These notes report only estimates from a machine-learned model of what the named methods would give, not calculations or measurements. Some random noise has been added.

Estimated HSE06 | the vacancy-dopant cluster Sn2In2V in silicon (remark: all defects neutral) | cumulative binding energy | 4.85 eV
Estimated HSE06 predicts the complex binding energy (sum of the two neutral formation energies minus that of the neutral pair) for one Be atom in place of a host Si atom with C at an interstitial site as its nearest neighbour in SiGe (F-43m) to be 1.5 eV.
With estimated HSE06, the pairwise binding energy for Pd at an interstitial site and the Al-on-Ge substitution on neighbouring sites in SiGe, ordered as zinc blende (the real alloy is random) (remark: all defects neutral) is about 1.47 eV.
We report the estimated HSE06 neutral complex binding energy for the Pt interstitial with the Ag_Ge substitutional defect as its nearest neighbour in germanium as about 1.5 eV.
Within estimated HSE06, the vacancy-dopant cluster binding energy (amount by which the neutral cluster lies below all its isolated neutral parts) for the vacancy-dopant cluster NGa2V in silicon comes to 4.81 eV.
At the estimated HSE06 level, the binding energy (separated minus paired, all defects neutral) for the H_i defect and Re on the Ge sublattice in adjacent positions in the germanium lattice is 2.06 eV.
The estimated HSE06 data give the total binding energy for the vacancy-dopant cluster S3CV in Ge (remark: all defects neutral) as about 6.79 eV.
For interstitial Cr held at the Bi3V complex in germanium, the trap binding energy (last interstitial only, all species neutral, positive if trapped) expected from estimated HSE06 is about 0.93 eV.
According to estimated HSE06, the overall cluster binding energy (all species neutral, positive when more stable than the fully separated parts) for a vacancy with two S and two Se on neighbouring lattice sites in germanium equals 8.5 eV.
For the 1NN complex of vanadium occupying one Ge site with a single Nb atom replacing Si in SiGe (F-43m) (remark: all defects neutral), estimated HSE06 gives the pair binding energy as 1.26 eV.
The pair binding energy (energy of the isolated neutral defects minus that of the neutral pair) obtained with estimated HSE06 for the Ga-on-Si substitution directly beside the Au_i defect in Si (Fd-3m) is about 1.2 eV.
